# ML estimates for known or invented materials

Compound & Space group & System & Theory & Remark & Result \\
\hline
KLuMg6S8 & Fm-3m & (110)-oriented surface & ML-r²SCAN & - & surface energy 0.58 J/m² \\
amorphous Sb0.16Te0.32Se0.52 & - & - & ML-r2SCAN+rVV10 & a learned potential made the glass & density 5.22 g/cm³ \\
amorphous Ga0.86Zn0.14O1.43 & - & - & ML-r2SCAN+rVV10 & a learned potential made the glass & formation energy -1.95 eV/atom \\
ML SnS2/Ta2Se interface & - & - & ML-r2SCAN+rVV10 & - & unrelaxed work of separation 0.38 J/m² \\
cubic HfO2 (110)/cubic Cs2PtCl6 (110) stack & - & - & ML-r2SCAN+rVV10 with HSE06 band edges & - & valence offset (film less substrate) 1.20 eV \\
LiO2 & R-3m & (01-18)-oriented surface & ML-RPBE & - & adsorption energy of H by RPBE -0.83 eV \\
cubic HfB12 (110)/cubic Cu3NbS4 (110) & - & - & ML-r2SCAN+rVV10 with HSE06 band edges & this method failed a lab check & electron barrier 1.02 eV \\
Al0.625Ga0.375Sb/Al0.625Ga0.375As0.625Sb0.375 on InAs(001) & - & - & ML-HSE06 with spin–orbit coupling & this method failed a lab check & hole barrier from the first layer into the second 0.19 eV \\
Co8IrO10 & I-4m2 & - & ML-r2SCAN+U+rVV10 & - & estimated band gap 0.43 eV \\
RbLiCd3S4 & Cm & - & ML-r²SCAN & - & static permittivity 10.5 \\
Zr4Rh2H9 & P-1 & - & ML-r²SCAN & - & plasma frequency 2.52 eV \\
HfSiGe & Cm & - & ML-r²SCAN & - & mean linear thermal expansion at 300 K 9.7 ppm/K \\